# Neural-network predictions for materials that may not exist

non-crystalline Si$_{0.7}$Ga$_{0.3}$O$_{0.67}$N$_{0.787}$ was studied in ML-r2SCAN with HSE06's shift (remark: a learned potential made the glass; this method failed a lab check), where its predicted Tauc gap equals 4.27 eV.
Within ML-r²SCAN, Y$_{3}$TlGaBO$_{8}$ (Imm2) is found to have a formation energy from the elements of -3.00 eV/atom.
non-crystalline Hf$_{0.38}$Al$_{0.32}$Si$_{0.3}$O$_{1.079}$N$_{0.508}$ was studied in ML-r2SCAN+rVV10 (remark: a learned potential made the glass), where its density equals 5.89 g/cm^3.
Within ML-r2SCAN+rVV10 with HSE06 band edges, the monoclinic TaSb$_{2}$(10-1)/tetragonal BaAu$_{2}$O$_{4}$(110) contact (remark: this method failed a lab check) is found to have an electron barrier height of 1.11 eV.
Within ML-r2SCAN+rVV10, Sr$_{16}$SiGe$_{3}$P$_{16}$ (Pc) is found to have an effective mass of holes of 1.30 m0.
Cu$_{2}$GaF$_{7}$ (P2$_{1}$/c) was studied in ML-r²SCAN, where its shear modulus of elasticity equals 33.8 GPa.
Ni alloyed with Mg (T = 900 K) was studied in ML-r²SCAN, where its Gibbs free energy of grain boundary segregation equals -0.55 eV.
Zn on Cu's site in CuSbS3 (R-3) (in the growth that favours it most) was studied in ML-r2SCAN+rVV10 with HSE06 band edges (remark: further charges may be stable), where its formation energy ΔE$_{f}$ with the Fermi level at the center of the bandgap equals 0.15 eV.
V$_{12}$Mg$_{3}$C$_{8}$ (P6$_{3}$/mcm) was studied in ML-r²SCAN, where its formation energy from the elements equals -0.43 eV/atom.
K$_{8}$Rb$_{4}$Ca$_{3}$Br$_{18}$ (R-3c) was studied in ML-r2SCAN and r2SCAN+rVV10, where its low-frequency dielectric constant equals 5.53.
A (0 0 1)-oriented surface of Ba$_{2}$GeS$_{4}$ (Pnma) (from the bulk band edges) was studied in ML-r2SCAN+rVV10, where its ionisation energy equals 4.73 eV.
BiAlO$_{3}$/La$_{0.5}$Y$_{0.5}$ScO$_{3}$, coherently strained to (001)-oriented NdScO$_{3}$ was studied in an ML model of a dielectric-dependent hybrid + spin-orbit coupling (remark: this method failed a lab check), where its conduction band discontinuity ΔE$_{c}$ (positive if higher in La$_{0.5}$Y$_{0.5}$ScO$_{3}$) equals 2.82 eV.
Within ML-r²SCAN, Cr2Ga4Si2O13 (P1) (at 300 K) is found to have a phonon thermal conductivity of the isotopically pure crystal of 10.6 W m-1 K-1.
Sr$_{6}$CaCuO$_{8}$ (Immm) was studied in ML-r2SCAN+U, where its predicted band gap equals 1.71 eV.
Within ML-r2SCAN with hybrid band edges, amorphous Si0.8Al0.2N1.27 on SiGe (remark: a learned potential made the glass; this method failed a lab check) is found to have a conduction-band offset ΔE$_{c}$ (barrier for electrons) of 1.85 eV.
Within ML-r2SCAN+rVV10, CsLi2KMnO4 (Ima2) is found to have a bulk elastic modulus of 52 GPa.
Within ML-r²SCAN, Cd4Se3Te (P63mc) is found to have a formation energy from the elements of -0.71 eV/atom.
Sr$_{2}$MnSn$_{4}$Pd$_{7}$Rh$_{4}$ (P4/mmm) was studied in ML-r²SCAN, where its predicted band gap equals 0.00 eV.
Within ML-r²SCAN, Hf2ZrTiO8 (P4/nmm) is found to have an optical permittivity ε$_{opt}$ of 5.30.
La$_{3}$IrOS$_{5}$ (Pnma) was studied in ML-r²SCAN, where its optical permittivity ε$_{opt}$ equals 8.0.
MgSnO$_{2}$(OH)$_{2}$ (Pm) was studied in ML-r2SCAN+rVV10, where its predicted band gap equals 3.37 eV.
ZrNi$_{2}$Si$_{3}$ (I4/mmm) was studied in ML-r²SCAN, where its shear modulus of elasticity equals 104 GPa.
non-crystalline Al$_{93}$H$_{7}$ (2.272 g/cm3) was studied in ML-r2SCAN+rVV10 (remark: a learned potential made the glass), where its Young's modulus equals 95 GPa.
Within ML-r²SCAN, Ag$_{2}$V$_{2}$O$_{7}$ (C2/c) is found to have an optical permittivity ε$_{opt}$ of 6.51.